Estimates, from a fitted model

Columns: ML-estimated band gap [electron-volts]; ML-estimated Young modulus [GPa]; ML-estimated bulk modulus B [GPa]; ML-estimated Debye temperature [K]; ML-estimated enthalpy of formation ΔH_f [eV/atom]
Na2Nb3.84Bi0.16Se4O19 3.46 79 48 354 -2.0
BaSm2Se0.8Te3.2 1.49 55 41 183 -1.9
Ge1.59Bi1.74Zn0.2Te5 (P-3m1) 0.27 45 37 163 -0.22
LiHoBr4 5.25 24 20 157 -2.0
NdYS3 2.30 90 79 304 -2.4
SmBiAs2O8 3.70 120 110 364 -2.0
Ba5In4Te4S2.8Se4.2 1.88 43 35 170 -1.5
EuCu3Ga4O12 1.49 240 200 548 -1.8